Estimated by a model fitted to DFT

compound; method; remark; result
LaNi2(110) on a V2GaC(0001) substrate; estimated r2SCAN+rVV10; -; work per unit area to separate the interface into two free surfaces 3.83 J/m^2
Pt2Ge3(100) on an Al(111) substrate; estimated r2SCAN+rVV10; -; work per unit area to separate the interface into two free surfaces 2.66 J/m^2
Co2Si(100) on a GeSe(100) substrate; estimated r2SCAN+rVV10; this method failed a lab check: work of separation; work per unit area to separate the interface into two free surfaces 2.56 J/m^2
SrSn2As2(0001) on a CuInTe2(110) substrate; estimated r2SCAN+rVV10; this method failed a lab check: work of separation; work per unit area to separate the interface into two free surfaces 0.33 J/m^2
Ce(111)–K-ended KMgF3(001) (cubic perovskite type) interface; estimated r2SCAN+rVV10; this method failed a lab check: a work of adhesion's change between two substrates; reversible work per unit area to separate the interface into two free surfaces 0.63 J/m^2
TbMg(100) on a ThRh3(110) substrate; estimated r2SCAN+rVV10; -; work per unit area to separate the interface into two free surfaces 4.03 J/m^2
Pm-3m BaMoO3(110) on P63/mmc LaSeF(10-12); estimated r2SCAN+rVV10; this method failed a lab check: work of separation; work per unit area to separate the interface into two free surfaces 1.63 J/m^2
CuCrO2(1-102) on a CaO(100) substrate; estimated r2SCAN+rVV10; -; work per unit area to separate the interface into two free surfaces 0.85 J/m^2